{"compound": "Nb solute in hcp Co at 450 K", "method": "ML-DFT (r2SCAN)", "Gibbs energy of GB segregation [eV]": -0.49}
{"compound": "SnS2(0001) with a Nb(110) overlayer", "method": "ML-r2SCAN+rVV10 with HSE06 band edges", "remark": "this method failed a lab check", "barrier height ΦBn [eV]": 0.77}